Surrogate-model predictions

| compound | symmetry | system | theory | result |
|---|---|---|---|---|
| alpha-quartz SiO₂ | P3₂21 | scandium–sulfur complex (Sc_Si–S_O) | ML-estimated hybrid DFT (HSE06) | binding energy (n-type limit, EF = Ec, positive = bound) 0.35 eV |
| CdTe | - | cadmium–barium complex (Cd_Te–Ba_Cd) | ML-estimated hybrid DFT (HSE06) | binding energy (neutral defects, positive = bound) 0.3 eV |
| GaAs | - | vacancy–cadmium complex (V_Ga–Cd_Ga) | surrogate hybrid DFT (HSE06) | binding energy (neutral defects, positive = bound) 0.84 eV |
| Si | - | chlorine–gold complex (Cl_Si–Au_Si) | ML-estimated hybrid DFT (HSE06) | binding energy (EF = Ev + Eg/2, positive = bound) 2.34 eV |
| alpha-Al₂O₃ | R-3c | tellurium–gallium complex (Te_O–Ga_Al) | surrogate hybrid DFT (HSE06) | binding energy (Ga_Al⁰ + Te_O⁺⁴ → (Ga_Al-Te_O)⁺⁴, positive = bound) 0.59 eV |
| ZrSiO₄ | I4₁/amd | silver–silver complex (Ag_Zr–Ag_Si) | ML-hybrid DFT (HSE06) | binding energy (Ag_Si⁰ + Ag_Zr⁻¹ → (Ag_Si-Ag_Zr)⁻¹, positive = bound) 1.02 eV |
| Si2N2O | Cmc21 | interstitial Cr next to interstitial Mn | estimated hybrid DFT (HSE06) | binding energy (p-type limit, EF = Ev, positive = bound) -2.05 eV |
| 4H-SiC | - | nitrogen–silver complex (Nᵢ–Ag_Si) | ML-estimated hybrid DFT (HSE06) | binding energy (Ag_Si⁻² + Nᵢ⁻¹ → (Ag_Si-Nᵢ)⁻³, positive = bound) 0.25 eV |
| InGaZnO₄ | P2/m | tantalum–germanium complex (Ta_Zn–Ge_In), atomically ordered alloy | ML-estimated hybrid DFT (HSE06) | binding energy (Ge_In⁺¹ + Ta_Zn⁺¹ → (Ge_In-Ta_Zn)⁺², positive = bound) -0.21 eV |
| rutile SnO₂ | - | fluorine–silicon complex (Fᵢ–Si_Sn) | ML-hybrid DFT (HSE06) | binding energy (neutral defects, positive = bound) 0.76 eV |
| CaF2 | Fm-3m | Zr on Ca's site next to interstitial Li | ML-predicted hybrid DFT (HSE06) | binding energy (n-type limit, EF = Ec, positive = bound) 1.39 eV |
| hexagonal BN | - | sodium–magnesium complex (Na_B–Mg_B) | ML-estimated hybrid DFT (HSE06) | binding energy (Mg_B⁻¹ + Na_B⁰ → (Mg_B-Na_B)⁻¹, positive = bound) 2.04 eV |
| MgO | - | nickel–nitrogen complex (Niᵢ–N_O) | ML-estimated hybrid DFT (HSE06) | binding energy (N_O⁺¹ + Niᵢ⁺² → (N_O-Niᵢ)⁺³, positive = bound) 0.26 eV |
| anatase TiO₂ | I4₁/amd | lithium–iron complex (Liᵢ–Fe_Ti) | ML-predicted hybrid DFT (HSE06) | binding energy (Fermi level at the host's own trapped hole's level, positive = bound) 0.04 eV |
| wurtzite GaN | P63mc | interstitial N next to interstitial O | surrogate hybrid DFT (HSE06) | binding energy (neutral defects, positive = bound) 1.19 eV |
| ZnTe | - | sulfur–sulfur complex (S_Te–S_Te) | ML-estimated hybrid DFT (HSE06) | binding energy (S_Te⁰ + S_Te⁰ → (S_Te-S_Te)⁰, positive = bound) 0.06 eV |
| bixbyite In₂O₃ | Ia-3 | tungsten–lutetium complex (W_In–Lu_In) | ML-estimated hybrid DFT (HSE06) | binding energy (neutral defects, positive = bound) 0.1 eV |
| AlAs | - | vacancy–iodine complex (V_Al–I_As) | surrogate hybrid DFT (HSE06) | binding energy (I_As⁺² + V_Al⁻² → (I_As-V_Al)⁰, positive = bound) 2.4 eV |
| rhombohedral LaAlO₃ | R-3c | sodium–copper complex (Na_Al–Cu_La) | ML-hybrid DFT (HSE06) | binding energy (p-type limit, EF = Ev, positive = bound) 1.05 eV |
| cubic diamond (C) | - | manganese–sulfur complex (Mnᵢ–S_C) | ML-predicted hybrid DFT (HSE06) | binding energy (S_C⁺² + Mnᵢ⁺² → (S_C-Mnᵢ)⁺⁴, positive = bound) -3.36 eV |
| HfSiO₄ | I4₁/amd | nitrogen–cadmium complex (Nᵢ–Cd_Hf) | ML-hybrid DFT (HSE06) | binding energy (Cd_Hf⁻¹ + Nᵢ⁺² → (Cd_Hf-Nᵢ)⁺¹, positive = bound) 3.09 eV |
| ZnO | - | potassium–nitrogen complex (Kᵢ–N_O) | ML-estimated hybrid DFT (HSE06) | binding energy (n-type limit, EF = Ec, positive = bound) 0.68 eV |
| CuAu-I ordered In₀.₅Ga₀.₅As | P-4m2 | antimony–fluorine complex (Sb_Ga–F_As), atomically ordered alloy | surrogate hybrid DFT (HSE06) | binding energy (F_As⁰ + Sb_Ga⁺² → (F_As-Sb_Ga)⁺², positive = bound) 0.94 eV |
| 2H-MoS₂ | - | tin–gallium complex (Sn_Mo–Ga_Mo) | estimated hybrid DFT (HSE06) | binding energy (Ga_Mo⁻² + Sn_Mo⁻¹ → (Ga_Mo-Sn_Mo)⁻³, positive = bound) -0.39 eV |